Surrogate-model predictions

At the ML-r2SCAN+rVV10 level, the Mg(10-10)/TaRu(101) interface shows an ideal work of separation of 2.81 J/m².
According to ML-r2SCAN+rVV10, Ru(0001) on Sn-ended CaSnO3(010) (orthorhombic perovskite structure) (remark: this method failed a lab check: a work of adhesion's change between two substrates) has an ideal work of separation of 2.34 J/m².
At the ML-r2SCAN+rVV10 level, the MgPd(111)/Ti5Si3(0001) interface shows an ideal work of separation of 3.92 J/m².
According to ML-r2SCAN+rVV10, fluorite-structured BaF2(111) with a Sb(0001) overlayer (remark: this method failed a lab check: a work of adhesion's change between two substrates) has an ideal work of separation of 0.23 J/m².